Surrogate-model predictions

Formula	Space group	System	Method	Binding energy (positive if they attract) (Fermi level at mid-gap) [eV]
monoclinic HfO2	P21/c	C on Hf's site next to Si on Hf's site	surrogate HSE06	1.17